Surrogate-model predictions

Formula	Space group	System	Theory	Remark	Result
zinc-blende ZnSe	F-43m	vacancy of Se next to interstitial Ni	ML-estimated HSE06	shallow levels aren't counted	(0/-2) CTL below the CBM 0.13 eV
tetragonal SrTiO3	I4/mcm	Ba on Ti's site next to W on Sr's site	ML-estimated HSE06	shallow levels aren't counted	(-1/-2) CTL below the CBM 0.06 eV
sphalerite-type cadmium telluride	-	complex of a fluorine dopant on a tellurium site and an aluminum dopant on a cadmium site	ML-estimated HSE06	shallow levels aren't counted	(+2/0) CTL below the CBM 0.39 eV
zinc-blende InP	F-43m	As on In's site next to interstitial Cl	ML-estimated HSE06	shallow levels aren't counted	(+3/+1) CTL below the CBM 1.32 eV
4H-SiC	P63mc	Au on Si's site next to Sb on C's site	ML-predicted HSE06	shallow levels aren't counted	(+1/0) CTL below the CBM 2.51 eV
diamond cubic Si	Fd-3m	Mg on Si's site next to Pd on Si's site	surrogate HSE06	shallow levels aren't counted	(0/-1) CTL below the CBM 0.22 eV
hexagonal lanthanum(III) oxide	-	complex of a copper interstitial defect and a sodium dopant on a lanthanum site	ML-HSE06	shallow levels aren't counted	(+1/0) CTL below the CBM 4.38 eV
wurtzite gallium(III) nitride	-	complex of a nickel interstitial defect and a lithium interstitial defect	ML-estimated HSE06	shallow levels aren't counted	(+3/+2) CTL below the CBM 2.88 eV